Machine-learning estimates, not calculations

film of Ti₃AlC(111) (Pm3̄m) on VB(010) (Cmcm)
functional: ML-estimated r2SCAN+rVV10
interface separation energy: 5.2 J/m^2

Cmcm Hf3AlN(021) on P63/mmc Tc(10-11)
functional: ML-estimated r2SCAN+rVV10
interface separation energy: 5.2 J/m^2

Fm-3m Au(100) on Fm-3m Cs2PbCl6(100)
functional: ML-estimated r2SCAN+rVV10
remark: this method failed a lab check: work of separation
interface separation energy: 0.3 J/m^2

film of NaF(100) (Fm3̄m) on PrScO₃(100) (Pnma)
functional: ML-estimated r2SCAN+rVV10
interface separation energy: 0.7 J/m^2

Fm-3m Cu(100) on P-43m Cu3NbS4(100)
functional: ML-estimated r2SCAN+rVV10
remark: this method failed a lab check: work of separation
interface separation energy: 1.1 J/m^2

Fm-3m Rh(111) on P-4m2 CdZnTe2(100) [zincblende (110)]
functional: ML-estimated r2SCAN+rVV10
remark: this method failed a lab check: work of separation
interface separation energy: 1.6 J/m^2

film of Pd(110) (Fm3̄m) on Sn(101) (I4₁/amd)
functional: ML-estimated r2SCAN+rVV10
interface separation energy: 3.7 J/m^2

film of Be(0001) (P6₃/mmc) on GeO₂(101̄0) (P3₁21)
functional: ML-estimated r2SCAN+rVV10
remark: this method failed a lab check: work of separation
interface separation energy: 2.6 J/m^2